According to ML-r2SCAN, CaGeSi (C2/m, monoclinic) has a plasma frequency of 2.02 eV.

At the ML-r²SCAN+rVV10 with HSE06 band edges level, a Ni<sub>Al</sub> center in Al<sub>2</sub>GeTe (I-42d, tetragonal) (remark: further charges may be stable) shows a (0/-) level relative to the valence band maximum of 0.67 eV.

At the ML-HSE06 level, the (111) facet of InO<sub>6</sub>RhW<sub>2</sub> (Fm-3m, cubic) (from the bulk band edges) shows an ionization potential of 5.40 eV.

At the ML-r2SCAN level, amorphous HfO<sub>2</sub> with a MgTi metal gate, interfacial oxygen 7 nm⁻² (remark: a learned potential made the glass) shows a work of separation W<sub>sep</sub> without relaxation of 3.30 J/m².

At the ML-r²SCAN with HSE06 band edges level, a Sc<sub>Mg</sub> center in CMgN<sub>2</sub> (P6<sub>3</sub>/mmc, hexagonal) (defect formation energy minimized over growth conditions) (remark: further charges may be stable) shows an E<sub>form</sub> (E<sub>F</sub> at midgap) of 1.41 eV.

At the ML-r²SCAN+rVV10, without spin-orbit coupling, over all directions level, Cr<sub>2</sub>Li<sub>2</sub>O<sub>7</sub> (P2<sub>1</sub>/c, monoclinic) shows an electron effective mass m* of 8.5 mₑ.

At the ML-r2SCAN level, SrBi2HfO6 (R3) shows an ε<sub>∞</sub> of 4.96.

At the ML model of a learned potential level, amorphous As<sub>60</sub>Se<sub>40</sub> shows a density (d) of 4.32 g/cc.

At the ML-r2SCAN level, C<sub>3</sub>H<sub>6</sub>N<sub>4</sub>O<sub>3</sub> (C2/c, monoclinic) shows a high-frequency dielectric constant ε<sub>∞</sub> (r2SCAN) of 2.68.

At the ML-r²SCAN+rVV10 with HSE06 band edges level, Ti(0001) (P6<sub>3</sub>/mmc) on a SnO<sub>2</sub>(110) (P4<sub>2</sub>/mnm) substrate, fit 3 (remark: this method failed a lab check) shows a Schottky barrier height for electrons of -0.63 eV.

According to ML-r²SCAN+rVV10, Cu<sub>4</sub>HoNp<sub>3</sub>S<sub>8</sub> (R-3m, rhombohedral) has an electron effective mass m* of 0.94 mₑ.

According to ML-HSE06+SOC, In0.5Al0.5As/In0.0625Al0.9375As0.3125Sb0.6875 on InP(001) (remark: this method failed a lab check) has an electron barrier from In<sub>0.5</sub>Al<sub>0.5</sub>As into In<sub>0.0625</sub>Al<sub>0.9375</sub>As<sub>0.3125</sub>Sb<sub>0.6875</sub> of 0.40 eV.

At the ML model of a learned potential level, amorphous Ge<sub>49</sub>Te<sub>11</sub>S<sub>40</sub> (at.%) shows a density (d) of 3.98 g/cc.

According to ML-r²SCAN with HSE06's shift, amorphous Nb<sub>2</sub>O<sub>5</sub>–TiO<sub>2</sub>–ZrO<sub>2</sub> (63.9 mol% Nb<sub>2</sub>O<sub>5</sub>, 24.6 mol% TiO<sub>2</sub>, 11.5 mol% ZrO<sub>2</sub>) (remark: a learned potential made the glass; this method failed a lab check) has a predicted Tauc gap of 4.14 eV.

According to ML-r²SCAN+rVV10, Br<sub>6</sub>CsF<sub>4</sub>K<sub>3</sub>Pb (P-1, triclinic) has a predicted VBM–CBM gap of 1.17 eV.

According to ML-HSE06, ClCrLaO<sub>5</sub>Tl<sub>2</sub> (Pnma, orthorhombic) has a static dielectric constant of 23.4.

According to ML-r2SCAN, CoCu<sub>2</sub>Ga<sub>3</sub>Hf<sub>3</sub> (P-62m, hexagonal) has a modulus of elasticity in shear of 83 GPa.

At the ML-r2SCAN level, the (112) facet of ordered YTa<sub>0.5</sub>Nb<sub>0.5</sub>Si (P-4m2, tetragonal) shows a surface energy of 1.78 J/m².

According to ML-r²SCAN+rVV10 with HSE06 band edges, the ScPtSb(110) (F-43m)/TiS<sub>2</sub>(0001) (P-3m1) heterojunction has a hole barrier from ScPtSb into TiS<sub>2</sub> of 0.46 eV.

At the ML-HSE06 level, CsKS<sub>3</sub>Si (C2/m, monoclinic) shows a predicted VBM–CBM gap of 3.99 eV.

At the ML-r2SCAN level, As<sub>4</sub>Ca<sub>3</sub>Zn<sub>3</sub> (Cm, monoclinic) shows an electron effective mass m* of 0.32 mₑ.

At the ML-r2SCAN level, amorphous Al<sub>2</sub>O<sub>3</sub>–MgO–SiO<sub>2</sub> (28.2 mol% Al<sub>2</sub>O<sub>3</sub>, 51.3 mol% MgO, 20.5 mol% SiO<sub>2</sub>) (remark: a learned potential made the glass) shows a formation energy per atom of -3.00 eV/atom.

According to ML-r2SCAN, the (111) surface of MoZn2Ga (P4/mmm) has a vacuum work function of 4.72 eV.

According to ML-HSE06, the (210) surface of Ga8GeAs6Te (F-43m) (from the bulk band edges) has an ionization potential of 4.98 eV.

At the ML-r²SCAN+rVV10 level, Ag<sub>2</sub>P<sub>2</sub>S<sub>6</sub>Tl<sub>2</sub> (C2/m, monoclinic) shows an effective mass of holes of 1.05 mₑ.

According to ML-r²SCAN with HSE06's shift, amorphous Fe92Ge8 oxide (remark: a learned potential made the glass; this method failed a lab check) has a predicted Tauc gap of 3.83 eV.

According to ML-r2SCAN, La<sub>3</sub>NiZn<sub>2</sub> (P-1, triclinic) has a ΔE<sub>f</sub> of -0.26 eV/atom.

According to ML-r2SCAN, BeC<sub>3</sub>Si<sub>3</sub> (P4<sub>2</sub>/nmc, tetragonal) has a modulus of elasticity in shear of 182 GPa.

At the ML-r2SCAN level, an amorphous SiO<sub>2</sub>/HfO<sub>2</sub> stack with an oxide layer whose cations are 75% cesium and 25% technetium (remark: a learned potential made the glass; this method failed a lab check; the HfO2 is largely crystalline) shows a threshold voltage shift of -1.576 V.

According to an ML model of a dielectric-dependent hybrid+SOC, the La<sub>0.5</sub>Bi<sub>0.5</sub>Sc<sub>0.25</sub>Lu<sub>0.75</sub>O<sub>3</sub>/PbSnO<sub>3</sub> interface, pseudomorphic on SrHfO<sub>3</sub>(001) (remark: this method failed a lab check) has a hole barrier from La<sub>0.5</sub>Bi<sub>0.5</sub>Sc<sub>0.25</sub>Lu<sub>0.75</sub>O<sub>3</sub> into PbSnO<sub>3</sub> of 0.27 eV.

According to ML-r²SCAN+rVV10 with HSE06 band edges, Zn(0001) (P6<sub>3</sub>/mmc) on a CdCN<sub>2</sub>(01-12) (R-3m) substrate, fit 2 (remark: this method failed a lab check) has a Schottky barrier height for electrons of 1.89 eV.

According to ML-r²SCAN+rVV10, RhTe<sub>2</sub>/1L-MoSSe (Se side down) has an ideal work of separation (unrelaxed) of 0.32 J/m².